Estimates, from a fitted model

ML-estimated CTE [10⁻⁶ K⁻¹]:
La$_{2}$Ag$_{2}$As$_{2}$O$_{9}$ is 10.8